Estimated by a model fitted to DFT

When one K atom in an interstitial position immediately neighbouring the Cl-on-O substitution in β-Ga2O3 is calculated with ML-predicted HSE06, the binding energy, neutral complex from neutral partners is -0.37 eV.
When a complex of Cd in place of one Zr atom and interstitial Hf in Hf0.5Zr0.5O2 in hafnia's polar orthorhombic form, with Hf and Zr in alternate (001) planes is calculated with ML-HSE06, the energy released by the reaction Cd_Zr(-2) + Hf_i(+4) → Cd_Zr–Hf_i(+2) is 2.43 eV.